Machine-learning estimates, not calculations

Compound; Symmetry; Case; Functional; Result
low quartz (SiO2); -; Re_Si-C_i complex; ML-HSE06; equilibrium binding energy at mid-gap 2.36 eV
crystalline InGaZnO4, with Ga and Zn ordered in rows; -; nearest-neighbour configuration of Na at a site normally held by In and Li at an interstitial site; ML-estimated HSE06; complex binding energy, Na_In(0) + Li_i(+1) → Na_In–Li_i(+1) 0.45 eV
wurtzite GaN; -; nearest-neighbor pair of a Te_N substitution and a Li atom occupying a Ga site; surrogate HSE06; complex binding energy with E_F at mid-gap 2.09 eV
diamond cubic Si; Fd-3m; Ga_Si-Pd_Si complex; estimated HSE06; binding energy associated with Ga_Si(-1) + Pd_Si(0) → Ga_Si–Pd_Si(-1) 0.38 eV
monoclinic HfO2; P21/c; 1NN complex of an extra K atom between lattice sites with the La_Hf substitutional defect; ML-predicted HSE06; binding energy (positive if they attract) (La_Hf(-1) + K_i(-1) → La_Hf–K_i(-2)) 0.14 eV
3C-SiC; -; single F interstitial and As on the C sublattice side by side; surrogate HSE06; Fermi-level-dependent binding energy at mid-gap 0.65 eV